Learned estimates of DFT results for materials that may not exist (not simulated directly):

an ML model of a dielectric-dependent hybrid with spin–orbit coupling run on CaSnO3/SrSnO3 on Ba0.5Pb0.5SnO3(001) (remark: this method failed a lab check) finished: valence band offset of CaSnO3 with respect to SrSnO3 = -0.04 eV
an ML model of a dielectric-dependent hybrid with spin–orbit coupling run on La0.5Y0.5InO3/SrHf0.25Ti0.75O3 heterojunction, (001) orientation, at the in-plane lattice constant of KTaO3 (remark: this method failed a lab check) finished: valence band offset of La0.5Y0.5InO3 with respect to SrHf0.25Ti0.75O3 = 0.08 eV
an ML model of a dielectric-dependent hybrid with spin–orbit coupling run on β-(Al0.125Ga0.875)2O3/β-Ga2O3 heterojunction, (010) orientation, at the in-plane lattice constant of β-In0.25Ga1.75O3 (remark: this method failed a lab check) finished: valence band offset of β-Al0.25Ga1.75O3 with respect to β-Ga2O3 = 0.03 eV
an ML model of a dielectric-dependent hybrid with spin–orbit coupling run on PbHf0.75Ge0.25O3/strontium hafnate heterojunction, (001) orientation, at the in-plane lattice constant of CaZr0.5Ge0.5O3 (remark: this method failed a lab check) finished: valence band offset of PbHf0.75Ge0.25O3 with respect to SrHfO3 = 1.19 eV
an ML model of a dielectric-dependent hybrid with spin–orbit coupling run on β-(Al0.75In0.25)2O3/β-Al0.75In0.5Ga0.75O3 heterojunction, (010) orientation, at the in-plane lattice constant of β-Al0.25Ga1.75O3 (remark: this method failed a lab check) finished: valence band offset of β-Al1.5In0.5O3 with respect to β-Al0.75In0.5Ga0.75O3 = -0.28 eV
an ML model of a dielectric-dependent hybrid with spin–orbit coupling run on β-Al1.5In0.25Ga0.25O3/β-Al1.25In0.25Ga0.5O3 on β-Al0.5In0.25Ga1.25O3(−201) (remark: this method failed a lab check) finished: valence band offset of β-Al1.5In0.25Ga0.25O3 with respect to β-Al1.25In0.25Ga0.5O3 = -0.06 eV
an ML model of a dielectric-dependent hybrid with spin–orbit coupling run on β-Al0.5In0.5GaO3/β-Al0.5In0.25Ga1.25O3 on β-Al0.75In0.5Ga0.75O3(001) (remark: this method failed a lab check) finished: valence band offset of β-Al0.5In0.5GaO3 with respect to β-Al0.5In0.25Ga1.25O3 = 0.09 eV
an ML model of a dielectric-dependent hybrid with spin–orbit coupling run on silver tantalate/lead titanate heterojunction, (001) orientation, at the in-plane lattice constant of KNbO3 (remark: this method failed a lab check) finished: valence band offset of AgTaO3 with respect to PbTiO3 = -0.54 eV
an ML model of a dielectric-dependent hybrid with spin–orbit coupling run on β-Al1.25In0.5Ga0.25O3/β-Al1.5In0.25Ga0.25O3 heterojunction, (−201) orientation, at the in-plane lattice constant of β-Al0.5In0.5GaO3 (remark: this method failed a lab check) finished: valence band offset of β-Al1.25In0.5Ga0.25O3 with respect to β-Al1.5In0.25Ga0.25O3 = 0.23 eV
an ML model of a dielectric-dependent hybrid with spin–orbit coupling run on BaHf0.75Ti0.25O3/BaSn0.75Ge0.25O3 heterojunction, (001) orientation, at the in-plane lattice constant of Ba0.5Sr0.5ZrO3 (remark: this method failed a lab check) finished: valence band offset of BaHf0.75Ti0.25O3 with respect to BaSn0.75Ge0.25O3 = 0.02 eV
an ML model of a dielectric-dependent hybrid with spin–orbit coupling run on strontium titanate/LaAl0.25Sc0.75O3 heterojunction, (001) orientation, at the in-plane lattice constant of NdScO3 (remark: this method failed a lab check) finished: valence band offset of SrTiO3 with respect to LaAl0.25Sc0.75O3 = 0.38 eV
an ML model of a dielectric-dependent hybrid with spin–orbit coupling run on β-Al1.25In0.5Ga0.25O3/β-In0.25Ga1.75O3 on β-Al0.5In0.25Ga1.25O3(010) (remark: this method failed a lab check) finished: valence band offset of β-Al1.25In0.5Ga0.25O3 with respect to β-In0.25Ga1.75O3 = -0.12 eV
an ML model of a dielectric-dependent hybrid with spin–orbit coupling run on β-(Al0.25Ga0.75)2O3/β-Al0.75In0.25GaO3 heterojunction, (010) orientation, at the in-plane lattice constant of β-AlIn0.25Ga0.75O3 (remark: this method failed a lab check) finished: valence band offset of β-Al0.5Ga1.5O3 with respect to β-Al0.75In0.25GaO3 = 0.05 eV
an ML model of a dielectric-dependent hybrid with spin–orbit coupling run on K0.5Ag0.5NbO3/lead titanate heterojunction, (001) orientation, at the in-plane lattice constant of LaScO3 (remark: this method failed a lab check) finished: valence band offset of K0.5Ag0.5NbO3 with respect to PbTiO3 = -0.67 eV
an ML model of a dielectric-dependent hybrid with spin–orbit coupling run on lead zirconate/sodium tantalate heterojunction, (001) orientation, at the in-plane lattice constant of La0.5Bi0.5Ga0.75Sc0.25O3 (remark: this method failed a lab check) finished: valence band offset of PbZrO3 with respect to NaTaO3 = 1.25 eV
an ML model of a dielectric-dependent hybrid with spin–orbit coupling run on strontium stannate/sodium antimonate heterojunction, (001) orientation, at the in-plane lattice constant of AgTaO3 (remark: this method failed a lab check) finished: valence band offset of SrSnO3 with respect to NaSbO3 = 0.09 eV